| Compound | Space group | System | Method | Remark | Result |
|---|---|---|---|---|---|
| Fm-3m MgO(100) on F-43m YNiBi(110) | - | - | ML-r2SCAN+rVV10 with HSE06 band edges | - | valence band lineup (MgO measured from YNiBi) -4.1 eV |
| K2HgSiSe4 | P-1 | - | ML-HSEsol | - | static dielectric constant κ 10 |
| Sr6MgIn5 | Immm | (010) surface | ML-RPBE | - | surface formation energy 0.4 J m-2 |
| BL IrNiTe4 | - | - | ML-r2SCAN+rVV10 | this method failed a lab check | work of separation W_sep 0.75 J m-2 |
| a-Al2O3/Cd3Os interface | - | - | ML-r²SCAN | a learned potential made the glass; this method failed a lab check | gate electrode EWF 3.8 eV |
| Si0.54Ga0.24Nb0.22O1.99 glass | - | - | ML-r2SCAN+rVV10 | a learned potential made the glass | density 3.1 g/cm^3 |
| K2PtCl4 | P4/mmm | - | ML-r2SCAN+rVV10 | - | predicted band gap 1.9 eV |
| Rb16CaHg7F32(113) slab | P4/mmm | - | ML-r²SCAN | - | surface formation energy 0.3 J m-2 |
| Li9FeSn3N8(101) slab | P-1 | from the bulk band edges | ML-r²SCAN | - | ionisation energy 3.8 eV |
| film of Ni(111) on bixbyite-structured In2O3(110) | - | - | ML-r2SCAN+rVV10 | this method failed a lab check | W_sep 2.0 J m-2 |
| Ru3Te5 | Cm | - | ML-PBEsol + spin-orbit coupling | - | electrical resistivity at 300 K 103 micro-ohm cm |
| KRbTlVTe4 | I-42m | - | ML-r2SCAN+rVV10 | - | formation energy -0.7 eV/atom |
| a-HfO2/In3Ca interface, interfacial oxygen 4.5 nm⁻² | - | - | ML-r²SCAN | a learned potential made the glass | W_sep (unrelaxed) 3.0 J m-2 |
| TiMo3C4 | Amm2 | - | ML-r²SCAN | - | bulk modulus B 339 GPa |
| W(110) on NaTaO3(120) (orthorhombic perovskite structure) | - | - | ML-r2SCAN+rVV10 | this method failed a lab check | W_sep 1.6 J m-2 |
| MoOsBe4(111) slab | F-43m | - | an ML model of the study of adsorption in HSE06 (starting from r2SCAN's structures) | - | HSE06 adsorption energy of N -1.5 eV |
| amorphous Zr63W37 oxide | - | - | ML-r2SCAN+rVV10 | a learned potential made the glass | formation energy per atom -3.0 eV/atom |
| AlMnF5 | C2/c | - | ML-HSE06 | - | predicted band gap 5.9 eV |
| Na3LiPb2O6 | C2/m | - | ML-r²SCAN | - | effective mass (holes) 5 mₑ |
| Cr3IrAs4 | P2/m | - | ML-r²SCAN | - | plasma frequency 3.5 eV |
| melt-quenched amorphous Al18.8Hf11.1W4.9O65.2 | - | - | ML-r2SCAN+rVV10 | a learned potential made the glass | formation energy per atom -3.2 eV/atom |
| SrCa2P2(01-11) slab | P-3m1 | - | ML-r²SCAN | - | ionisation energy 3.5 eV |
| AgCuCdSiSe4 | I-4 | As on Se's site | ML-DD-RSH-CAM | further charges may be stable | ε(+/0) − Ev 0.3 eV |
| Ba7Zr(BO3)6 | R-3 | O vacancy defect (Vac_O) | ML-DD-RSH-CAM | further charges may be stable | ε(0/-) − Ev 6.8 eV |